# Approximate values from a learned model for materials that may not exist

melt-quenched amorphous B0.67Mg0.22Si0.11O1.445 by ML-r2SCAN+rVV10 (remark: a learned potential made the glass) → Young's modulus of elasticity 51.9 GPa
rhombohedral C8H10Nb2O3 (space group R3m, No. 160) by ML-r2SCAN+rVV10 → hole effective mass mh* 7.3 m₀
orthorhombic WAg (space group Pnma, No. 62) by ML-r2SCAN → intrinsic resistivity at 300 K 12.0 μΩ·cm
Sc4Pt9Al24 (space group P-1), (001) surface by ML-r2SCAN → WF 4.37 eV
ZnO(0001)A/K2PdCl6(111) stack by ML-r2SCAN+rVV10 with HSE06 band edges → valence-band edge of ZnO above that of K2PdCl6 0.67 eV
tetragonal LaRh2SnSb (110) (space group P4/nmm, No. 129) by ML-r2SCAN → WF 3.88 eV
amorphous Si50Y50 oxide by ML-r2SCAN+rVV10 (remark: a learned potential made the glass) → density 3.92 g/cm3
tetragonal Ag6TaVS8 (space group P-4m2, No. 115), H in an interstitial position (H_{i}), in the growth that favours it most by ML-r2SCAN+rVV10 with HSE06 band edges (remark: further charges may be stable) → formation energy (EF = Eg/2) 1.73 eV
PbCl2(101)/KDyS2(10-14) stack by ML-r2SCAN+rVV10 with HSE06 band edges (remark: 4f levels left out) → valence-band edge of PbCl2 above that of KDyS2 -1.52 eV
KNb0.75Sb0.25O3/SrHfO3 heterojunction, (001) orientation, at the in-plane lattice constant of BaTiO3 by an ML model of a dielectric-dependent hybrid with spin–orbit coupling (remark: this method failed a lab check) → valence-band edge of KNb0.75Sb0.25O3 above that of SrHfO3 0.18 eV
ω-Ti, W in dilute solid solution by ML-r2SCAN → E_sol relative to the pure solute element 0.72 eV
bilayer CoBi2O3Br2 by ML-r2SCAN+rVV10 (remark: this method failed a lab check) → interfacial work of separation 0.312 J m-2